Machine-learning estimates, not calculations

wurtzite AlN, Sn on Al's site next to Ti on Al's site / ML-HSE06 / charge-neutral pair binding energy 0.66 eV
bulk 2H-MoS2, first-neighbour pair formed by substitutional Ga on the S site and substitutional B on the Mo site / ML-HSE06 (remark: shallow levels aren't counted) / thermodynamic charge transition level (+1/0) from the valence band 0.23 eV
Si, -1 state of Al interstitial, diamond-cubic / surrogate r2SCAN / energy barrier for diffusion (excluding formation) 0.97 eV
zinc-blende BAs, nearest-neighbour pair of substitutional Ni on the B site and Ni occupying one B site / ML-predicted HSE06 / pair binding energy at total charge 0 0.33 eV
InGaZnO4 (P2/m), manganese on the gallium site paired with zirconium replacing a gallium atom, an ordered alloy / ML-estimated HSE06 (remark: shallow levels aren't counted) / +3/+2 transition level relative to the CBM (downward) 2.92 eV
monoclinic HfO2, Be on Hf's site next to Mg on Hf's site / ML-predicted HSE06 / fixed-charge binding energy for Be_Hf(-2) + Mg_Hf(-2) → Be_Hf–Mg_Hf(-4) -0.53 eV
BN (P63/mmc), interstitial Y atoms with charge +3, hexagonal / ML-estimated HSE06 / migration enthalpy 0.83 eV
fluorite CaF2, Ga on Ca's site next to Na on Ca's site / ML-HSE06 (remark: shallow levels aren't counted) / transition level above valence band (0/-2) 7.63 eV
4H-SiC (P63mc), Al occupying one C site with an interstitial Li atom as its nearest neighbour / ML-estimated HSE06 / association energy for Al_C(+1) + Li_i(+1) → Al_C–Li_i(+2) 0.32 eV
ZrO2, S on the O site paired with a O vacancy, q = 0, tetragonal / ML-predicted r2SCAN / migration barrier 2.69 eV
alpha-Al2O3, La on Al's site next to Sn on Al's site / estimated HSE06 / energy gain upon La_Al(0) + Sn_Al(-1) → La_Al–Sn_Al(-1) 0.36 eV
tungstenite (WS2) (P63/mmc), Si at a site normally held by W and an extra F atom between lattice sites side by side / ML-predicted HSE06 (remark: shallow levels aren't counted) / ε(-2/-3) referenced to the valence band edge 1.24 eV
zinc-blende GaAs, Sr_Ga–V_Ga complex in charge state -4 / ML-estimated HSE06 / diffusion barrier 2.33 eV
rutile SnO2 (P42/mnm), 1NN complex of the K-on-Sn substitution with the Si-on-Sn substitution / ML-estimated HSE06 / energy gain upon K_Sn(-1) + Si_Sn(0) → K_Sn–Si_Sn(-1) 1.33 eV
cubic diamond (C), complex of one Cl atom in an interstitial position and a single Mg atom replacing C at nearest-neighbour separation / ML-estimated HSE06 / binding energy (positive if they attract) (Fermi level at the conduction band's bottom) 1.21 eV
germanium, In replacing a Ge atom paired with a Zn atom occupying a Ge site / ML-HSE06 / fixed-charge binding energy (q = -1) 0.06 eV
zinc-blende InP (F-43m), S_P-W_In pair / ML-predicted HSE06 / E_B (neutral) 0.5 eV
GaSb (F-43m), +2 state of Ca in interstitial configuration, zinc-blende / surrogate r2SCAN / migration barrier 1.27 eV
wurtzite ZnO, nearest-neighbor pair of a copper interstitial and titanium at a zinc site / ML-HSE06 / binding energy (positive if they attract) (Ti_Zn(+2) + Cu_i(+1) → Ti_Zn–Cu_i(+3)) -0.9 eV
anatase TiO2 (I41/amd), Se on O's site next to a vacancy of O / ML-estimated HSE06 (remark: shallow levels aren't counted) / energy of the +4/+2 transition above the valence band top 1.76 eV
2H-WSe2, Sn substituting for W with Hf substituting for W as its nearest neighbour / ML-predicted HSE06 / binding energy for Hf_W(-1) + Sn_W(0) → Hf_W–Sn_W(-1) 0.17 eV
HfZrO4 (Pc), Fe_Hf-Y_Zr complex, an ordered alloy / ML-estimated HSE06 / binding energy (Fermi level at the host's own trapped hole's level) 0.35 eV
zinc-blende SiGe, Cr at an interstitial site as a nearest neighbour of As on the Ge sublattice, an ordered alloy / estimated HSE06 (remark: shallow levels aren't counted) / +1/0 transition level relative to the CBM (downward) 0.12 eV
bixbyite Sc2O3, F_i defect immediately neighbouring Nb occupying one Sc site / estimated HSE06 (remark: shallow levels aren't counted) / -1/-2 level, VBM-referenced 5.68 eV